orthorhombic Hf4SiHWN3 (space group Cmcm, #63) was studied in ML-r²SCAN, where its elastic shear modulus equals 131 GPa.
Within ML-r2SCAN+U, monoclinic CoNiAgF6 (space group C2/c, #15) is found to have an electron effective mass of 16.1 mₑ.
Within ML-r2SCAN+rVV10, hexagonal InNi2Sb3 (space group P-6m2, #187) is found to have a predicted band-gap energy of 0.00 eV.
Within ML-r2SCAN+rVV10, an Ag(001) coating on rutile-structured GeO2(100) (remark: this method failed a lab check) is found to have a W_sep of 0.67 J m⁻².
amorphous Si77Mg23 oxynitride with 34% N was studied in ML-r²SCAN (remark: a learned potential made the glass), where its formation energy E_f equals -2.21 eV/atom.
Within ML-r2SCAN and r2SCAN+rVV10, HgCd2BeTe4 (space group C2221) is found to have an ε(0) of 12.6.
crystalline TaZrC2 on amorphous ZrO2 with 4.5 O/nm² between them was studied in ML-r²SCAN (remark: a learned potential made the glass; this method failed a lab check), where its metal gate effective work function equals 3.54 eV.
CuSbTe2 (space group I-42d) was studied in ML-DD-RSH-CAM with spin-orbit coupling, where its predicted band-gap energy equals 0.46 eV.
Within ML-HSE06, a substitutional Mg impurity at the Cu site in cubic NbCu3S4 (space group P-43m, #215) (remark: further charges may be stable) is found to have a donor level (1+/0) above E_v of 1.82 eV.
a-Al0.4Sr0.32Hf0.28O1.48 was studied in ML-r2SCAN+rVV10 (remark: a learned potential made the glass), where its density ρ equals 5.39 g/cm3.
the interface of In0.0625Al0.375Ga0.5625Sb with In0.6875Al0.3125As, strained to GaSb (110) was studied in ML-HSE06 with spin–orbit coupling (remark: this method failed a lab check), where its valence band offset (first layer relative to the second layer) equals 0.58 eV.
C solute in Ni at 600 K was studied in ML-r²SCAN, where its free energy of solute segregation to grain boundaries equals -0.81 eV.
hexagonal ReI2 (space group P6_3/mmc, #194) was studied in ML-r2SCAN+D4, where its elastic shear modulus equals 10.9 GPa.
Within ML-r2SCAN with HSE06 band edges, GaN(0001) covered by La2Sb (remark: this method failed a lab check) is found to have a barrier height Φ_Bn of 0.33 eV.
Within ML-r²SCAN, tetragonal AgZnMg2 (space group P4/mmm, #123) is found to have a K_0 of 63 GPa.
Within ML-r2SCAN+rVV10, a-Sb0.34Te0.38Se0.28 (remark: a learned potential made the glass) is found to have a density ρ of 5.60 g/cm3.
A neutral Cu vacancy defect in tetragonal ordered Cu2Sn0.5Si2.5 (space group I-4, #82) (Cu-rich) was studied in ML-r2SCAN+rVV10, where its ΔE_f equals 0.85 eV.
Within ML-r2SCAN with HSE06 band edges, 4H-SiC(000-1) covered by TaS2 (remark: this method failed a lab check) is found to have a barrier height Φ_Bn of 1.39 eV.
Within ML-r2SCAN+rVV10, a single Ni ↔ S site swap in tetragonal BiNi2S (space group I-42d, #122) (charge: 0) is found to have a site-exchange energy for two neighboring atoms of 2.96 eV.
Within ML-r2SCAN with HSE06 band edges, ZnO(10-10) covered by HfRh3 (remark: this method failed a lab check) is found to have a barrier height Φ_Bn of -0.25 eV.
The (010) surface of Al2Ga2Ni4PbS11 (space group Imm2) (from the bulk band edges) was studied in ML-HSE06, where its ionisation energy equals 6.27 eV.
As on O's site in CaAu2O4 (space group I41/a) was studied in ML-HSE06 (remark: further charges may be stable), where its acceptor level (0/1-) above E_v equals 2.42 eV.
orthorhombic Pt24Sc2Ce6Ba9K3(111) surface (space group Pmma, #51) was studied in an ML model of the study of adsorption in HSE06+D4 (starting from r2SCAN+rVV10's structures), where its ΔE_S* (HSE06+D4) equals -2.49 eV.
the PtSe2(0001) [P-3m1]/InP(110) [F-43m] interface was studied in ML-r2SCAN+rVV10 with HSE06 band edges (remark: this method failed a lab check), where its barrier height Φ_Bn equals 0.62 eV.